Calculated results with some random noise added

{"compound": "baddeleyite-type HfO2", "system": "C substituting for O next to Ti substituting for Hf", "method": "approximate hybrid DFT (HSE06)", "(2+/2-) charge transition level above the VBM [eV]": 3.56}